Machine-learning estimates, not calculations

- P63/mmc ScTe(10-11) on P4/mbm V3B2(100): ML-estimated r²SCAN+rVV10 work of separation W_sep 2.94 J/m²
- cubic yttrium phosphide (100) deposited on α-Ta(111): ML-estimated r²SCAN+rVV10 work of separation W_sep 2.55 J/m²
- P-1 HfZrO4(001) [baddeleyite (001)] on I-43d Sc4C3(100): ML-estimated r²SCAN+rVV10 work of separation W_sep 2.33 J/m²
- hexagonal AuSn(10-11) deposited on tetragonal Ta3B2(110): ML-estimated r²SCAN+rVV10 work of separation W_sep 3.14 J/m²
- trirutile magnesium antimonate (100) deposited on cubic cesium lead fluoride (100): ML-estimated r²SCAN+rVV10 work of separation W_sep 0.62 J/m²
- hexagonal tungsten carbide (11-20) deposited on rhombohedral nickel carbide (01-12): ML-estimated r²SCAN+rVV10 work of separation W_sep 4.57 J/m²
- osmium(0001)/Fe2P-structured palladium silicide (10−11) interface: ML-estimated r²SCAN+rVV10 (remark: this method has passed no lab check, and failed one on pairs that react) work of separation W_sep 3.6 J/m²
- Os(0001) on Sn-ended CaSnO3(010) (orthorhombic perovskite structure): ML-estimated r²SCAN+rVV10 (remark: this method failed a lab check: a work of adhesion's change between two substrates) work of separation W_sep 2.17 J/m²
- cubic iron(110) deposited on tetragonal strontium disulfide (100): ML-estimated r²SCAN+rVV10 (remark: this method failed a lab check: work of separation) work of separation W_sep 2.06 J/m²
- hexagonal Ti2InN(0001) deposited on L12 VIr3(110): ML-estimated r²SCAN+rVV10 work of separation W_sep 6.26 J/m²
- orthorhombic dinickel germanide (001) deposited on cubic sodium chloride (100): ML-estimated r²SCAN+rVV10 (remark: this method failed a lab check: work of separation) work of separation W_sep 0.8 J/m²
- bcc radium(100) deposited on rhombohedral lanthanum aluminate (01-12): ML-estimated r²SCAN+rVV10 (remark: this method failed a lab check: work of separation) work of separation W_sep 1.68 J/m²
- cubic Co2MnSi(111) deposited on rhombohedral strontium nitride bromide (0001): ML-estimated r²SCAN+rVV10 (remark: this method failed a lab check: work of separation) work of separation W_sep 0.64 J/m²
- monoclinic SrBi2O4(100) deposited on tetragonal Cu2CdSiTe4(110): ML-estimated r²SCAN+rVV10 work of separation W_sep 0.42 J/m²
- β′-TaRu(110) deposited on hexagonal magnesium(10-10): ML-estimated r²SCAN+rVV10 work of separation W_sep 2.79 J/m²
- orthorhombic cobalt sulfarsenide (010) deposited on tetragonal InGaP2(112) [zincblende (110)]: ML-estimated r²SCAN+rVV10 work of separation W_sep 0.96 J/m²
- tetragonal dicobalt boride (101) deposited on cubic LuMg(100): ML-estimated r²SCAN+rVV10 work of separation W_sep 3.71 J/m²
- delafossite PtCoO2(0001) deposited on rhombohedral nickel carbide (01-12): ML-estimated r²SCAN+rVV10 work of separation W_sep 5.35 J/m²
- R3m MoS2(0001) on R-3m KHoS2(0001): ML-estimated r²SCAN+rVV10 work of separation W_sep 0.24 J/m²
- body-centered tetragonal indium(110) deposited on tetragonal Ba2OTe(001): ML-estimated r²SCAN+rVV10 (remark: this method failed a lab check: work of separation) work of separation W_sep 0.44 J/m²
- delafossite PtCoO2(0001) deposited on orthorhombic bismuth oxysulfide (110): ML-estimated r²SCAN+rVV10 (remark: this method failed a lab check: work of separation) work of separation W_sep 2.4 J/m²
- L12 CuAu3(100) deposited on tetragonal BaNb7O9(001): ML-estimated r²SCAN+rVV10 work of separation W_sep 1.25 J/m²
- rhombohedral LaCuO3(01-12) deposited on anti-ThCr2Si2-type La2BiO2(101): ML-estimated r²SCAN+rVV10 work of separation W_sep 3.53 J/m²
- hexagonal cadmium selenide (10-10) deposited on hexagonal manganese telluride (0001): ML-estimated r²SCAN+rVV10 work of separation W_sep 0.69 J/m²
- hexagonal LiPd(10-11) deposited on monoclinic Nb6C5(11-1): ML-estimated r²SCAN+rVV10 work of separation W_sep 2.61 J/m²
- titanium nitride (001)/antifluorite-structured sodium oxide (110) interface: ML-estimated r²SCAN+rVV10 (remark: this method failed a lab check: a work of adhesion's change between two substrates) work of separation W_sep 1.14 J/m²
- trigonal Ti3O(10-10) deposited on α-B6O(0001): ML-estimated r²SCAN+rVV10 (remark: this method failed a lab check: work of separation) work of separation W_sep 3.67 J/m²
- hexagonal Pt2Si3(10-10) deposited on PbFCl-type neodymium oxychloride (001): ML-estimated r²SCAN+rVV10 (remark: this method failed a lab check: work of separation) work of separation W_sep 0.37 J/m²
- Fm-3m Th(111) on Pnma SrNbO3(010): ML-estimated r²SCAN+rVV10 work of separation W_sep 1.99 J/m²
- Cmcm YGe(001) on P63/mmc Ru2B3(10-12): ML-estimated r²SCAN+rVV10 work of separation W_sep 2.8 J/m²
- tetragonal Zr2Ni(211) deposited on cubic MgAg(100): ML-estimated r²SCAN+rVV10 work of separation W_sep 2.57 J/m²
- tetragonal tantalum arsenide (001) deposited on tetragonal Cr5B3(112): ML-estimated r²SCAN+rVV10 work of separation W_sep 5.05 J/m²